Predictions of a model fitted to DFT for real and hypothetical materials (not simulated directly)

At the ML-r²SCAN level, chromium trioxide (CrO3) (Im-3, cubic) shows a C11 of 41 GPa. At the ML-r²SCAN level, Pt5IGe (P4/mmm) shows a C11 of 202 GPa. At the ML-r²SCAN level, Hf2Zn8NiTe24As (Cm, monoclinic) shows a C11 of 48 GPa. At the ML-r²SCAN level, Ni6SnSc2 (P-62m, hexagonal) shows a C11 of 209 GPa. According to ML-r²SCAN, BaAl3ZnNi6W (Pmm2) has a C11 of 192 GPa. At the ML-r²SCAN+U level, CuCdPdO4 (Cmmm, orthorhombic) shows a C11 of 253 GPa. At the ML-r²SCAN level, RhAu7 (Fm-3m, cubic) shows a C11 of 185 GPa. According to ML-r²SCAN, Mo2Ru5InB2 (P4/mbm, tetragonal) has a C11 of 472 GPa.